## a-SiO<sub>2</sub>/a-HfO<sub>2</sub> heterostructure with a ternary oxide interlayer of 50 cation% La and 50 cation% Pm
ML-r²SCAN results
remark: a learned potential made the glass; this method failed a lab check; the HfO2 is largely crystalline
threshold voltage shift: -0.608 V

## GaSb(110) (F-43m) deposited on BaSnO<sub>3</sub>(100) (Pm-3m), lattice match 2
ML-r2SCAN+rVV10 results
remark: this method failed a lab check
work of separation per unit area: 0.92 J/m²

## non-crystalline AlYZrO<sub>x</sub> (Al:Y:Zr = 69:20:11)
ML-r²SCAN results
remark: a learned potential made the glass
static dielectric constant: 12.2

## amorphous Al50Si34Y16 oxide
ML-r²SCAN results
remark: a learned potential made the glass
energy of formation: -3.16 eV atom⁻¹

## Ca<sub>6</sub>ZnSn<sub>2</sub>Pb (Cm, #8)
ML-r²SCAN results
shear modulus G: 22.5 GPa

## a-SiO<sub>2</sub>/a-HfO<sub>2</sub> heterostructure with a ternary oxide interlayer of 75 cation% Ti and 25 cation% Tb
ML-r²SCAN results
remark: a learned potential made the glass; this method failed a lab check; the HfO2 is largely crystalline
threshold voltage shift: -0.130 V

## ErTi<sub>2</sub>Fe<sub>9</sub> (R-3m, #166)
ML-r²SCAN results
resistivity ρ at 300 K: 28.3 micro-ohm cm

## MgB<sub>2</sub> contact on AlGaAs<sub>2</sub>(001)
ML-r²SCAN results
areal energy density of the interface: 0.63 J/m²